# ML estimates for real and hypothetical materials (not simulated directly)

Co3P2O8 (Cmc21)
functional: ML-r2SCAN+U shifted to the HSE06 gap
photon energy at which the direct absorption coefficient reaches 1 μm⁻¹: 4.50 eV

Ca2Ti3Zn2FeO12 (C2/c)
functional: ML-r2SCAN+U
stiffness coefficient c12: 103 GPa